Properties predicted by machine learning for known or invented materials (not calculations):

According to ML-HSE06 with spin–orbit coupling, the InxGa1−xAs (x = 0.125)/InxAl1−xAs (x = 0.125) interface on a (001) GaAs substrate has an estimated band gap of the first layer of 1.09 eV. At the ML-HSE06 with spin–orbit coupling level, the GaAs1−xSbx (x = 0.875)/Si1−xGex (x = 0.84375) interface on a (001) Si substrate shows an estimated band gap of the first layer of 0.293 eV. According to ML-HSE06 with spin–orbit coupling, the Ge/In0.3125Al0.3125Ga0.375P0.875Sb0.125 interface on a (110) Ge substrate has an estimated band gap of the first layer of 0.71 eV. According to ML-HSE06 with spin–orbit coupling, the InAs/MgSe1−xTex (x = 0.6875) interface on a (001) InP substrate has an estimated band gap of the first layer of 0.333 eV. At the ML-HSE06 with spin–orbit coupling level, the Hg0.5625Zn0.125Mg0.3125Se0.625Te0.375/InxAl1−xAs (x = 0.1875) interface on a (001) InP substrate shows an estimated band gap of the first layer of 0.67 eV. According to ML-HSE06 with spin–orbit coupling, Al0.8125Ga0.1875P/GaAs on Al0.4375Ga0.5625As(001) has an estimated band gap of the first layer of 1.83 eV. At the ML-HSE06 with spin–orbit coupling level, the InxGa1−xAs (x = 0.0625)/AlxGa1−xAs (x = 0.9375) interface on a (001) InP substrate shows an estimated band gap of the first layer of 0.63 eV. According to ML-HSE06 with spin–orbit coupling, the CdS1−xSex (x = 0.375)/In0.8125Al0.0625Ga0.125Sb interface on a (001) GaSb substrate has an estimated band gap of the first layer of 1.62 eV.